Calculated results with some random noise added

HfO2 in Pca21, Si on Hf's site next to Ta on Hf's site; approximate DFT-HSE06; association energy for (Si_{Hf}-Ta_{Hf})¹⁺ formed from Si_{Hf}⁰ + Ta_{Hf}¹⁺ (positive if bound) 0.64 eV